Rough figures, taken from calculations and perturbed at random

At the approximate HSE06 level, a vacancy of O next to interstitial H in monoclinic HfO2 (P21/c) (remark: the atom fills the vacancy) shows a binding energy (positive if they attract) (Fermi level at mid-gap) of 0.82 eV.

At the approximate HSE06 level, the La-Sr pair (La(Hf)–Sr(Hf)) in monoclinic ordered Hf₀.₅Zr₀.₅O₂ (Pc) (ordered alloy phase) shows a binding energy (positive if they attract) (La_Hf(0) + Sr_Hf(0) → La_Hf–Sr_Hf(0)) of 0.46 eV.

According to approximate HSE06, the Sc-Be pair (Sc(Ga)–Beᵢ) in wurtzite GaN has a binding energy (positive if they attract) (between neutral defects) of 0.56 eV.

At the approximate HSE06 level, the Hf-H pair (Hf(Al)–Hᵢ) in corundum (Al₂O₃) shows a binding energy (positive if they attract) (Hf_Al(+1) + H_i(-1) → Hf_Al–H_i(0)) of 2.04 eV.

At the approximate HSE06 level, the Al-Si pair (Al(Si)–Si(Hf)) in zircon-type HfSiO₄ (remark: Al_Si–Si_Hf can rearrange into a lower defect) shows a binding energy (positive if they attract) (Al_Si(-1) + Si_Hf(-1) → Al_Si–Si_Hf(-2)) of 0.36 eV.

At the approximate HSE06 level, the O-vacancy pair (O(N)–v(N)) in β-Si₃N₄ (remark: the host may rearrange around O_N–v_N(-3); the host may rearrange around O_N(-1)) shows a binding energy (positive if they attract) (O_N(-1) + v_N(-2) → O_N–v_N(-3)) of 0.58 eV.

At the approximate HSE06 level, F on O's site next to Zr on La's site in hexagonal La2O3 (P-3m1) (remark: a level of F_O(0) may be missing) shows a binding energy (positive if they attract) (F_O(0) + Zr_La(-1) → F_O–Zr_La(-1)) of 0.26 eV.

At the approximate HSE06 level, Mg on Zn's site next to W on In's site in InGaZnO4 (P2/m) (an ordered alloy) (remark: Mg_Zn–W_In(+3) may not be converged; W_In(+3) may not be converged) shows a binding energy (positive if they attract) (Fermi level at mid-gap) of 0.48 eV.

At the approximate HSE06 level, Ti on Si's site next to interstitial H in 4H-SiC (P63mc) shows a binding energy (positive if they attract) (between neutral defects) of 1.5 eV.

At the approximate HSE06 level, the In-S pair (In(Ge)–S(Ge)) in diamond-cubic Ge shows a binding energy (positive if they attract) (Fermi level at the valence band's top) of 1.05 eV.

According to approximate HSE06, the F-vacancy pair (F(Te)–v(Cd)) in zinc-blende CdTe (F4̄3m) has a binding energy (positive if they attract) (between neutral defects) of 1.59 eV.

At the approximate HSE06 level, the P-vacancy pair (P(Si)–v(Ge)) in zinc-blende Si₀.₅Ge₀.₅ (ordered alloy phase) (remark: P_Si–v_Ge(0) can rearrange into a lower defect; P_Si(+1) can rearrange into a lower defect; v_Ge(0) can rearrange into a lower defect) shows a binding energy (positive if they attract) (between neutral defects) of 1.12 eV.